Crystal & Method & Remark & Electron Schottky barrier [eV] \\
\hline
MoS2(0001) [R3m] contacted by Cr3C(010) [Pnma] & ML-r2SCAN+rVV10 with HSE06 band edges & this method failed a lab check & 0.64 \\
P4/mcc NbTe4(100) on P42/mnm Bi2MgO6(101) & ML-r2SCAN+rVV10 with HSE06 band edges & this method failed a lab check & -0.83 \\
AlInN2(010) [Pmc21] [wurtzite (10-10)] contacted by Zr5Al3C(10-10) [P63/mcm] & ML-r2SCAN+rVV10 with HSE06 band edges & this method failed a lab check & 0.37 \\
PrN(100) [Fm-3m] contacted by Ta2Se3(10-1) [P21/m] & ML-r2SCAN+rVV10 with HSE06 band edges & this method failed a lab check; 4f levels left out & 0.14 \\
Fm-3m Ag(110) on P42/mnm MgSb2O6(100) & ML-r2SCAN+rVV10 with HSE06 band edges & this method failed a lab check & 0.07 \\
P-6m2 TaN(10-11) on Fd-3m ZnAl2S4(100) & ML-r2SCAN+rVV10 with HSE06 band edges & this method failed a lab check & 1.04 \\
CdS(100) [F-43m] contacted by TiC(100) [Fm-3m] & ML-r2SCAN+rVV10 with HSE06 band edges & this method failed a lab check & 0.93 \\
BeSe(110) [F-43m] contacted by AuZn(110) [Pm-3m] & ML-r2SCAN+rVV10 with HSE06 band edges & this method failed a lab check & 1.70 \\
HfSe3(101) [P21/m] contacted by Ni3Sn4(001) [C2/m] & ML-r2SCAN+rVV10 with HSE06 band edges & this method failed a lab check & 0.68 \\
ZrO2(11-1) [P21/c] contacted by HfN(100) [Fm-3m] & ML-r2SCAN+rVV10 with HSE06 band edges & this method failed a lab check & 0.60 \\
RbMnF3(111) [Pm-3m] contacted by Pd7Se2(10-1) [P21/c] & ML-r2SCAN+rVV10 with HSE06 band edges & this method failed a lab check & 3.39 \\
SiO2(10-10) [P3221] contacted by MgB2(10-11) [P6/mmm] & ML-r2SCAN+rVV10 with HSE06 band edges & this method failed a lab check & 3.06 \\
Mg3Sb2(10-11) [P-3m1] contacted by La(0001) [P63/mmc] & ML-r2SCAN+rVV10 with HSE06 band edges & this method failed a lab check & -0.13 \\
P-6m2 NbN(10-12) on R3c Ag3AsSe3(11-20) & ML-r2SCAN+rVV10 with HSE06 band edges & this method failed a lab check & 0.96 \\
BaB2Se6(001) [Cmce] contacted by Ni3Se2(01-12) [R32] & ML-r2SCAN+rVV10 with HSE06 band edges & this method failed a lab check & 1.45 \\
Na2HgO2(001) [I4/mmm] contacted by SrPd2(100) [Fd-3m] & ML-r2SCAN+rVV10 with HSE06 band edges & this method failed a lab check & 0.54 \\